Machine-learning estimates, not calculations

estimated r2SCAN+rVV10 gives the orthorhombic Na2PtO2 (010)/trigonal SnS2 (0001) interface a work of separation of 0.7 J/m².
estimated r2SCAN+rVV10 predicts that the cubic MgS (100)/cubic Cs2TeBr6 (100) interface has a work of separation of 0.2 J/m².
estimated r2SCAN+rVV10 gives the cubic ZrB12 (100)/monoclinic TaSb2 (20-1) interface a work of separation of 1.8 J/m².
estimated r2SCAN+rVV10 predicts that the cubic AlP (110)/cubic Co3O4 (110) interface has a work of separation of 2.7 J/m².
estimated r2SCAN+rVV10 predicts that I41/amd Sn(101) on P-1 HfZrO4(110) [baddeleyite (110)] (remark: this method failed a lab check: work of separation) has a work of separation of 0.7 J/m².
estimated r2SCAN+rVV10 gives the tetragonal TmOI (001)/orthorhombic FeP2 (101) interface a work of separation of 0.6 J/m².
estimated r2SCAN+rVV10 gives the monoclinic Ga2O3 (100)/cubic RbH (100) interface a work of separation of 0.7 J/m².
estimated r2SCAN+rVV10 predicts that P-6m2 WC(10-10) on F-43m GaAs(100) (remark: this method failed a lab check: work of separation) has a work of separation of 2.2 J/m².
estimated r2SCAN+rVV10 predicts that the tetragonal W2B (001)/tetragonal BaTiO3 (100) interface (remark: this method failed a lab check: work of separation) has a work of separation of 4.1 J/m².
estimated r2SCAN+rVV10 predicts that Be(0001) on ZrN(110) (rock salt structure) (remark: this method has passed no lab check, and failed one on pairs that react) has a work of separation of 2.7 J/m².
estimated r2SCAN+rVV10 gives Pm-3m LaPd3(111) on P6/mmm ThNi2(10-11) a work of separation of 2.7 J/m².
estimated r2SCAN+rVV10 gives the tetragonal TiGa3 (001)/monoclinic HfS3 (001) interface (remark: this method failed a lab check: work of separation) a work of separation of 1.4 J/m².
estimated r2SCAN+rVV10 predicts that the hexagonal Cr2AlC (0001)/hexagonal Pt2B (0001) interface has a work of separation of 5.3 J/m².
estimated r2SCAN+rVV10 gives the hexagonal KSnAs (10-10)/hexagonal BaAgP (10-10) interface a work of separation of 0.7 J/m².
estimated r2SCAN+rVV10 predicts that the cubic V3Sb (100)/body-centered cubic Mo (100) interface has a work of separation of 4.9 J/m².
estimated r2SCAN+rVV10 gives the face-centered cubic Au (100)/tetragonal TaO2 (110) interface a work of separation of 1.4 J/m².
estimated r2SCAN+rVV10 gives the cubic Co2MnGa (110)/cubic YZn (110) interface a work of separation of 3.2 J/m².
estimated r2SCAN+rVV10 predicts that the cubic HfRu (110)/orthorhombic BaAg2 (011) interface has a work of separation of 2 J/m².
estimated r2SCAN+rVV10 gives the rhombohedral NaLuS2 (10-14)/orthorhombic Bi2SiO5 (100) interface a work of separation of 1.1 J/m².
estimated r2SCAN+rVV10 predicts that P6/mmm TaB2(10-11) on Fm-3m Xe(110) (remark: this method failed a lab check: work of separation) has a work of separation of 0.2 J/m².
estimated r2SCAN+rVV10 predicts that the orthorhombic YGe (010)/hexagonal NiSb (10-10) interface has a work of separation of 1.6 J/m².
estimated r2SCAN+rVV10 predicts that the cubic ScSb (100)/CrB-type NiB (010) interface has a work of separation of 1.9 J/m².
estimated r2SCAN+rVV10 gives AgMg(110) on Sc-ended ScB2(11−21) (aluminium diboride structure) (remark: this method has passed no lab check, and failed one on pairs that react) a work of separation of 1.6 J/m².
estimated r2SCAN+rVV10 predicts that F-43m SiC(110) on Pnma YF3(010) has a work of separation of 1.6 J/m².
estimated r2SCAN+rVV10 gives the orthorhombic SnS (100)/tetragonal Ag2BaGeS4 (100) interface a work of separation of 0.3 J/m².
estimated r2SCAN+rVV10 gives Pbcn W2C(010) on R-3m CdCN2(01-12) (remark: this method failed a lab check: work of separation) a work of separation of 2.1 J/m².
estimated r2SCAN+rVV10 predicts that the cubic TiRu (100)/cubic YPd3 (110) interface has a work of separation of 4.2 J/m².
estimated r2SCAN+rVV10 gives the cubic CoGa (110)/anti-ThCr2Si2-type La2BiO2 (103) interface a work of separation of 1.3 J/m².
estimated r2SCAN+rVV10 predicts that the cubic GaAs (111)B/trigonal CaMg2Bi2 (0001) interface has a work of separation of 1.2 J/m².
estimated r2SCAN+rVV10 gives the trigonal Zr5Te6 (10-11)/tetragonal ZnSnAs2 (110) interface (remark: this method failed a lab check: work of separation) a work of separation of 0.8 J/m².
estimated r2SCAN+rVV10 predicts that the cubic Cu3Au (111)/CsCl-type HoMg (110) interface has a work of separation of 2.8 J/m².
estimated r2SCAN+rVV10 predicts that Pd(001) on TiO2(001) (anatase structure) (remark: this method failed a lab check: a work of adhesion's change between two substrates) has a work of separation of 1.4 J/m².